Q: What does an ML model of a learned potential give for glassy Sr₀.₄₉Al₀.₃₉Ge₀.₁₂O₁.₃₁₅?
A: The density is 3.81 g/cm³.

Q: What does ML-r²SCAN+rVV10 give for Ga5As3Te3 (Pc)?
A: The shear modulus is 32.0 GPa.

Q: What does ML-r²SCAN+rVV10 with HSE06 band edges give for ZrRu(110) [Pm3̄m] on a Ga₂S₃(010) [Cc] substrate (remark: this method failed a lab check)?
A: The electron barrier is 1.03 eV.

Q: What does ML-DFT-r2SCAN give for CsHg₂I₅ (C2/m, no. 12)?
A: The electronic permittivity is 4.76.

Q: What does ML-DFT-r2SCAN give for Mg2Ni3P (P63/mmc)?
A: The plasma frequency is 3.78 eV.

Task: estimate the ML-r²SCAN and HSE06 result for Cs₇Fe₃Mo₉Se₂O₃₉ (Pm, no. 6).
Answer: electronic permittivity 3.20

Q: What does ML-r²SCAN with hybrid band edges give for the a-N₂O₅/AlGaAs₂ interface (remark: a learned potential made the glass; this method failed a lab check)?
A: The electron barrier is 1.32 eV.

Q: What does ML-DFT-r2SCAN give for a-ZrO₂ with a crystalline Y metal gate (remark: a learned potential made the glass; this method failed a lab check)?
A: The effective work function is 3.51 eV.

Q: What does ML-DFT-r2SCAN give for Sc2Mn7Ir4 (P4mm)?
A: The resistivity at 300 K is 63 μΩ cm.

Task: estimate the ML-DFT-r2SCAN result for Th₂SnH₂S (Pm, no. 6).
Answer: bulk modulus 91 GPa

Q: What does ML-r²SCAN with HSE06 band edges give for TiPt₃ in contact with InGaP₂(001) (remark: this method failed a lab check)?
A: The electron barrier is 0.83 eV.

Q: What does ML-r²SCAN+rVV10 give for a film of AgMg(110) on LaAlO₃(112̄0) (rhombohedral perovskite structure) (remark: this method failed a lab check)?
A: The work of separation is 1.10 J/m².

Q: What does ML-r²SCAN+U and HSE06 give for CsNaFeAgF6 (Ibam)?
A: The electronic permittivity is 2.40.

Task: estimate the ML-r²SCAN+rVV10 result for C20H14Te2 (C2/c).
Answer: electron effective mass 2.57 m_e

Q: What does ML-DFT-r2SCAN give for a neutral N vacancy in Mg₉C₂N₄ (P3̄c1, no. 165) (μ_N at the N-rich limit)?
A: The formation energy is 2.57 eV.

Task: estimate the ML-r²SCAN+rVV10 result for the (100) surface of BiMnSe₂ (Pmc2₁, no. 26).
Answer: work function 4.77 eV

Task: estimate the ML-r²SCAN+rVV10 result for TbTe(100) [Fm3̄m] covered by AuSn(101̄1) [P6₃/mmc] (remark: this method failed a lab check).
Answer: work of separation 1.46 J/m²

Task: estimate the ML-DFT-r2SCAN result for Ca₄Cd₂GaCo₂F₂₁ (P1̄, no. 2) (remark: without LO-TO splitting).
Answer: highest zone-center phonon 581 cm-1

Task: estimate the ML-DFT-r2SCAN result for Zr₂Be (I4/mcm, no. 140).
Answer: resistivity at 300 K 69 μΩ cm

Task: estimate the ML-r²SCAN+rVV10 result for C₂₄H₄₀N₂Si₂ (P1̄, no. 2).
Answer: electron effective mass 6.0 m_e

Task: estimate the ML-RPBE result for the (011) surface of Th₂ScAl₂Zn₂Ge (Amm2, no. 38).
Answer: adsorption energy of NH by RPBE -1.23 eV

Q: What does ML-r²SCAN+rVV10 give for Fr₂MgSnTe₄ (Fddd, no. 70) (temperature: 300)?
A: The mean lattice thermal conductivity with one isotope of each element at 300 K by the Boltzmann equation in r2SCAN is 0.311 W/(m K).

Q: What does ML-r²SCAN+rVV10 give for CeHo₃S₆ (P2₁/m, no. 11)?
A: The mean lattice thermal conductivity with one isotope of each element at 300 K by the Boltzmann equation in r2SCAN is 3.5 W/(m K).

Task: estimate the ML-r²SCAN with HSE06 band edges result for YB2 on CdSe(000-1) (remark: this method failed a lab check).
Answer: electron barrier -0.07 eV

Q: What does ML-DFT-r2SCAN give for Hf₂InN (R3m, no. 160)?
A: The formation energy is -1.13 eV/atom.

Task: estimate the ML-HSE06 + SOC result for the junction between GaₓAl₁₋ₓAs (x = 0.125) and AlAs₁₋ₓSbₓ (x = 0.3125), (001) orientation, at the in-plane lattice constant of In₀.₈₂Al₀.₁₈As (remark: this method failed a lab check).
Answer: hole barrier from the first layer into the second -0.16 eV

Task: estimate the ML-DFT (LDA) result for U₄BS₃ (R3̄m, no. 166).
Answer: formation energy -1.06 eV/atom

Q: What does ML-DFT-r2SCAN give for Zr₂Mn₃Os₆W₃ (Cm, no. 8)?
A: The resistivity at 300 K is 113 μΩ cm.

Task: estimate the ML-r²SCAN+U, with HSE06's ε∞ result for Li₅Mn₄V₁₂O₃₈ (P1̄, no. 2).
Answer: static dielectric constant 13.3

Task: estimate the ML-DFT-r2SCAN result for a-HfO₂ with a crystalline Cu₃MoN₄ metal gate, with 2 interfacial O atoms per nm² (remark: a learned potential made the glass).
Answer: unrelaxed work of separation 2.62 J/m²

Task: estimate the ML-DFT-r2SCAN result for BaAg₆B₉Pb₃O₃₀ (P1̄, no. 2).
Answer: shear modulus 38.6 GPa

Q: What does ML-DFT-r2SCAN give for CuPb₂O₃ (Cccm, no. 66)?
A: The shear modulus is 20.8 GPa.